Surrogate-model predictions for real and hypothetical materials (not simulated directly).

1. Cu1 Pd1 Zn2 (No. 59), (0 0 1) surface plane: ML-r2SCAN meta-GGA work function Φ 4.56 eV
2. C12H9NO3S2 (No. 2): ML-HSE06 hybrid DFT estimated band-gap energy 2.81 eV